These calculated values have been blurred a little, so none is exact

approximate HSE06 predicts that Y at a site normally held by Hf directly beside Si at a site normally held by Hf in polar orthorhombic HfO2 (remark: the host may rearrange around Si_Hf–Y_Hf(+1)) has a binding energy (attraction positive) for Si_Hf(+1) + Y_Hf(0) → Si_Hf–Y_Hf(+1) of 0.36 eV.
approximate HSE06 predicts that the Sc_Ga-H_i pair in alpha-GaN has a binding energy (attraction positive) for Sc_Ga(0) + H_i(-1) → Sc_Ga–H_i(-1) of 0.69 eV.
approximate HSE06 predicts that the Ca_Zr-Ge_Zr pair in monoclinic ZrO2 (remark: the host may rearrange around Ca_Zr–Ge_Zr(0); the host may rearrange around Ca_Zr(0)) has a binding energy with pair and constituents neutral of 1.4 eV.
approximate HSE06 gives the C_O substitutional defect paired with a single Zn atom replacing Ga at nearest-neighbour distance in beta-Ga2O3 [C2/m] a fixed-charge binding energy (q = +3) of 2.07 eV.
approximate HSE06 gives C on the Al sublattice in the first coordination shell of Hf on the Al sublattice in α-Al2O3 (remark: C_Al–Hf_Al(-4) can rearrange into a lower defect; C_Al–Hf_Al(-4) has rearranged away from the named sites; the host may rearrange around C_Al–Hf_Al(-4); C_Al–Hf_Al(-4) may not be converged; the host may rearrange around C_Al(-3)) a stabilization energy of the pair in C_Al(-3) + Hf_Al(-1) → C_Al–Hf_Al(-4) of 3.95 eV.
approximate HSE06 gives one Al atom in place of a host Ga atom and the V_Ga defect side by side in crystalline InGaZnO4, with Ga and Zn ordered in rows (remark: Al_Ga–v_Ga can rearrange into a lower defect; v_Ga can rearrange into a lower defect) a complex binding energy, Al_Ga(0) + v_Ga(-3) → Al_Ga–v_Ga(-3) of -0.06 eV.
approximate HSE06 gives the nearest-neighbour pair of Hf substituting for Al and O on the N sublattice in 2H-AlN an association energy for Hf_Al(-1) + O_N(-1) → Hf_Al–O_N(-2) of 1.8 eV.
approximate HSE06 hybrid DFT predicts that S on C's site next to vanadium (V, which isn't a vacancy) on Si's site in 4H-SiC [P63mc] has a pair binding energy (neutral defects, positive = bound) of 2.19 eV.